monoclinic Sr₈Fe₂Te₄IrPd₅ [C2/m]; ML-r2SCAN; formation energy: -0.9 eV/atom
monoclinic Sc₉Zn₇SiNi₃Pd₄ [C2/m]; ML-r2SCAN; formation energy: -0.6 eV/atom
monoclinic Ga₅Ge₂Bi [C2]; ML-r2SCAN; formation energy: 0.1 eV/atom
orthorhombic Y₃Rh₃Al [Cmcm]; ML-r2SCAN; formation energy: -0.9 eV/atom
orthorhombic Li₄CdO₃ [Imm2]; ML-r2SCAN; formation energy: -1.8 eV/atom
trigonal Ac₂SnCl₂ [P3̄m1]; ML-r2SCAN+rVV10; formation energy: -2.0 eV/atom
orthorhombic La₈As₂Se₅S₃ [Immm]; ML-r2SCAN; formation energy: -2.3 eV/atom
C12H10HgAu2 [P21/c]; ML-r2SCAN+rVV10; formation energy: 0.1 eV/atom
La20AlCu9Ir7 [P4mm]; ML-r2SCAN; formation energy: -0.4 eV/atom
As3Te2 [R-3m]; ML-r2SCAN; formation energy: 0.1 eV/atom
monoclinic Sc₃ZnSn₃ [C2/m]; ML-r2SCAN; formation energy: -0.6 eV/atom
SrGe [Cmcm]; ML-revTPSS; formation energy: -0.7 eV/atom